Estimates for ideal, clean interfaces

Crystal, Method, Remark, Interfacial work of separation [J/m²]
RuAl(110) on LiGaO₂(100) (β-NaFeO2 type), surrogate r²SCAN+rVV10, this method failed a lab check: a work of adhesion's change between two substrates, 1.9
InPO₄(010) [Cmcm] on top of ZnO(101̄0) [P6₃mc], surrogate r²SCAN+rVV10, -, 1.5
RbO(001) [Immm] on top of KMgH₃(100) [Pm3̄m], surrogate r²SCAN+rVV10, -, 0.2
YB₂(101̄1) [P6/mmm] on top of NbP(001) [I4₁md], surrogate r²SCAN+rVV10, -, 3.5
Mo(110) [Im3̄m] on top of NaInS₂(101̄4) [R3̄m], surrogate r²SCAN+rVV10, this method failed a lab check: work of separation, 2
AuSn₄(010) [Ccce] on top of RuO₂(110) [P4₂/mnm], surrogate r²SCAN+rVV10, -, 1.7
P63/mmc Hf2S(0001) on Fm-3m CrN(100), surrogate r²SCAN+rVV10, this method failed a lab check: work of separation, 3.2
TaC(100) [Fm3̄m] on top of Ti₂N(210) [P4₂/mnm], surrogate r²SCAN+rVV10, -, 3.4
P-3m1 Ta2C(10-10) on P63/mmc Ti3Al(10-10), surrogate r²SCAN+rVV10, -, 5.8
Pnma ZrPtGe(101) on Fm-3m Al(110), surrogate r²SCAN+rVV10, -, 2.7
Na(111) [Im3̄m] on top of Ti₈C₅(0001) [R3̄m], surrogate r²SCAN+rVV10, -, 1.3
KI(100) [Fm3̄m] on top of Zr₃GeO₈(001) [I4̄2m], surrogate r²SCAN+rVV10, -, 0.4
ScPdSb(110) [F4̄3m] on top of KPrS₂(101̄4) [R3̄m], surrogate r²SCAN+rVV10, -, 0.8
Zr₅Te₄(110) [I4/m] on top of Pt(110) [Fm3̄m], surrogate r²SCAN+rVV10, -, 3
P3121 Se(10-10) on I-42d ZnGeAs2(110), surrogate r²SCAN+rVV10, -, 0.3
NiSi(011) [Pnma] on top of TiH₂(101) [I4/mmm], surrogate r²SCAN+rVV10, -, 2.4